Surrogate-model predictions

At the ML-predicted r2SCAN+rVV10 level, the interface between Mg(0001) and ZrC(110) (remark: this method has passed no lab check, and failed one on pairs that react) shows a W_sep of 2.7 J/m^2.
At the ML-predicted r2SCAN+rVV10 level, Ni(110) grown on orthorhombic BiVO₄(010) (remark: this method failed a lab check: work of separation) shows a W_sep of 1.6 J/m^2.
At the ML-predicted r2SCAN+rVV10 level, Li(111) grown on SrCuAs(112̄0) (remark: this method failed a lab check: work of separation) shows a W_sep of 1.3 J/m^2.
At the ML-predicted r2SCAN+rVV10 level, PdAs₂(100) grown on Ni₃P(110) shows a W_sep of 2 J/m^2.
At the ML-predicted r2SCAN+rVV10 level, HoS(100) grown on YB₁₂(111) shows a W_sep of 2.3 J/m^2.
According to ML-predicted r2SCAN+rVV10, Ni₃Se₂(101̄1) grown on CrO₂(110) has a W_sep of 1 J/m^2.
At the ML-predicted r2SCAN+rVV10 level, Ta(110) grown on Sr₂Sn(100) (remark: this method failed a lab check: work of separation) shows a W_sep of 1.5 J/m^2.
At the ML-predicted r2SCAN+rVV10 level, Pm-3m TbHg(111) on R-3m PdCoO2(0001) shows a W_sep of 4.6 J/m^2.
At the ML-predicted r2SCAN+rVV10 level, YH₂(111) grown on In₆S₇(001) (remark: this method failed a lab check: work of separation) shows a W_sep of 1.5 J/m^2.
At the ML-predicted r2SCAN+rVV10 level, SrSn₂As₂(0001) grown on CaAg(001) shows a W_sep of 1.1 J/m^2.
At the ML-predicted r2SCAN+rVV10 level, ScPt₃(100) grown on Pd(111) shows a W_sep of 4.2 J/m^2.
At the ML-predicted r2SCAN+rVV10 level, cubic GeTe(100) grown on BaHfN₂(001) shows a W_sep of 0.7 J/m^2.
According to ML-predicted r2SCAN+rVV10, the interface between Al(111) and Y₂SiO₅(1̄11) (remark: this method failed a lab check: a work of adhesion's change between two substrates) has a W_sep of 1.2 J/m^2.
At the ML-predicted r2SCAN+rVV10 level, P63/mmc Re(10-11) on I-4 Cu2ZnSnSe4(100) (remark: this method failed a lab check: work of separation) shows a W_sep of 2.9 J/m^2.
At the ML-predicted r2SCAN+rVV10 level, YMg(110) grown on TaRu(101) shows a W_sep of 3.2 J/m^2.
At the ML-predicted r2SCAN+rVV10 level, PrHg(111) grown on PbI₂(0001) (remark: this method failed a lab check: work of separation) shows a W_sep of 1.1 J/m^2.